Estimates for ideal, clean interfaces

ML-predicted r2SCAN+rVV10 run on WC-type MoP(10-11)/cubic AuZn(100) finished: work of separation = 3 J/m²